Machine-learning estimates, not calculations

[estimated r²SCAN+rVV10] cubic YH2(111) on a cubic Mo(110) substrate: work of separation = 2.6 J/m²
[estimated r²SCAN+rVV10] hexagonal Ru7B3(10-10) on an orthorhombic InI(010) substrate (remark: this method failed a lab check: work of separation): work of separation = 1.6 J/m²